Estimates for ideal, clean interfaces

With ML-r2SCAN+rVV10, we obtain for a film of trigonal SrMg2As2 (0001) on cubic GaP (111)B an ideal work of separation of 1.21 J/m2.
With ML-r2SCAN+rVV10, we obtain for a film of cubic TbAs (100) on cubic Co2MnSi (110) an ideal work of separation of 2.06 J/m2.
Calculations on P-62m Pd2Si(0001) on P63/mmc Tc(0001) with ML-r2SCAN+rVV10 yield an ideal work of separation of 3.88 J/m2.
Calculations on CuAu(101) on Si-ended Ti3SiC2(0001) (312 MAX structure) with ML-r2SCAN+rVV10 (remark: this method has passed no lab check, and failed one on pairs that react) yield an ideal work of separation of 2.54 J/m2.
With ML-r2SCAN+rVV10, we obtain for a film of cubic Fe4N (110) on orthorhombic NaMgF3 (010) (remark: this method failed a lab check: work of separation) an ideal work of separation of 0.89 J/m2.
With ML-r2SCAN+rVV10, we obtain for a film of cubic Nb (100) on hexagonal NbN (10-10) an ideal work of separation of 3.8 J/m2.
Calculations on a film of tetragonal TaP (001) on orthorhombic ZrGe2 (010) with ML-r2SCAN+rVV10 yield an ideal work of separation of 4.38 J/m2.
Calculations on a film of cubic PdCu3 (100) on cubic Nb3Pt (100) with ML-r2SCAN+rVV10 yield an ideal work of separation of 4.27 J/m2.
With ML-r2SCAN+rVV10, we obtain for Pm-3n Mo3Si(100) on Cmcm La3TaO7(100) (remark: this method failed a lab check: work of separation) an ideal work of separation of 1.63 J/m2.